According to ML-r²SCAN+rVV10, Nb2SnP2Se6S4 [C2/m] (at 300 K) has a four phonon percent of heat carrying phonons scattering of 11.9.
According to ML-r²SCAN+U, PdMnP2O7 [C2] (at 300 K) has a four phonon percent of heat carrying phonons scattering of 25.8.
At the ML-r2SCAN meta-GGA level, Y2MgS4 [Cmc2_1] (at 300 K) shows a four phonon percent of heat carrying phonons scattering of 9.8.
At the ML-r²SCAN+rVV10 level, Hg5SrS6 [C2/m] (at 300 K) shows a four phonon percent of heat carrying phonons scattering of 24.7.
At the ML-r2SCAN meta-GGA level, Zn3Ga2O6 [R3m] (at 300 K) shows a four phonon percent of heat carrying phonons scattering of 8.2.
According to ML-r2SCAN meta-GGA, Li4Ca2BeGe2N6 [C2/m] (at 300 K) has a four phonon percent of heat carrying phonons scattering of 6.7.
According to ML-r2SCAN meta-GGA, LiMgIn3P4 [I222] (at 300 K) has a four phonon percent of heat carrying phonons scattering of 12.5.
According to ML-r2SCAN meta-GGA, BaP2S6 [C2/c] (at 300 K) has a four phonon percent of heat carrying phonons scattering of 13.9.